Surrogate-model predictions for real and hypothetical materials (not simulated directly).

Q: What does ML-DFT (r2SCAN) give for an Y<sub>5</sub>Ge<sub>3</sub> contact on cadmium telluride (001)?
A: The interface energy is -0.73 J/m².

Q: What does ML-DFT (r2SCAN) give for an erbium monosilicide contact on β-Ga<sub>2</sub>O<sub>3</sub> (-201)?
A: The interface energy is -4.66 J/m².

Q: What does ML-DFT (r2SCAN) give for a Nb<sub>3</sub>Au<sub>2</sub> contact on diamond (111)?
A: The interface energy is 3.12 J/m².

Q: What does ML-DFT (r2SCAN) give for a niobium diboride contact on AlGaN<sub>2</sub> (000-1)?
A: The interface energy is 0.14 J/m².

Task: estimate the ML-DFT (r2SCAN) result for a LaRh<sub>2</sub> contact on silicon (100), with B segregated at the interface.
Answer: interface energy -0.53 J/m²

Q: What does ML-DFT (r2SCAN) give for RhSi on ZnO(000-1)?
A: The interface energy is 0.36 J/m².

Task: estimate the ML-DFT (r2SCAN) result for WIr on InAs(110).
Answer: interface energy 1.32 J/m²

Q: What does ML-DFT (r2SCAN) give for a TiPt<sub>8</sub> contact on germanium (111)?
A: The interface energy is -0.43 J/m².

Q: What does ML-DFT (r2SCAN) give for an osmium dioxide contact on germanium (100)?
A: The interface energy is -1.06 J/m².

Task: estimate the ML-DFT (r2SCAN) result for TiSb2 on Ga2AsP(110).
Answer: interface energy 0.94 J/m²

Q: What does ML-DFT (r2SCAN) give for a Ta<sub>2</sub>Se contact on gallium nitride (0001)?
A: The interface energy is 0.62 J/m².

Task: estimate the ML-DFT (r2SCAN) result for a Hf<sub>4</sub>CuSi<sub>4</sub> contact on Ga<sub>2</sub>AsSb (001).
Answer: interface energy 0.67 J/m²

Q: What does ML-DFT (r2SCAN) give for PdZn on AlN(0001)?
A: The interface energy is 2.14 J/m².

Q: What does ML-DFT (r2SCAN) give for AuSn on CdS(10-10)?
A: The interface energy is 0.57 J/m².

Task: estimate the ML-DFT (r2SCAN) result for a palladium monosilicide contact on gallium phosphide (110).
Answer: interface energy 0.91 J/m²

Task: estimate the ML-DFT (r2SCAN) result for Pt3Si on AlGaSb2(110).
Answer: interface energy -0.28 J/m²

Task: estimate the ML-DFT (r2SCAN) result for a niobium monoxide contact on zinc oxide (0001).
Answer: interface energy -3.16 J/m²

Q: What does ML-DFT (r2SCAN) give for Zr2Rh on BeTe(110)?
A: The interface energy is 0.13 J/m².

Q: What does ML-DFT (r2SCAN) give for a PtSb contact on silicon (111), with Cl segregated at the interface?
A: The interface energy is -0.20 J/m².

Task: estimate the ML-DFT (r2SCAN) result for a Hf<sub>5</sub>Ga<sub>3</sub> contact on SiGe (110).
Answer: interface energy 0.17 J/m²

Task: estimate the ML-DFT (r2SCAN) result for a tantalum nitride contact on zinc selenide (110).
Answer: interface energy -0.51 J/m²

Q: What does ML-DFT (r2SCAN) give for a nickel contact on α-Ga<sub>2</sub>O<sub>3</sub> (0001)?
A: The interface energy is 2.04 J/m².

Task: estimate the ML-DFT (r2SCAN) result for a platinum silicide contact on gallium nitride (000-1).
Answer: interface energy 1.09 J/m²

Task: estimate the ML-DFT (r2SCAN) result for a vanadium nitride contact on AlGaSb<sub>2</sub> (110).
Answer: interface energy 0.76 J/m²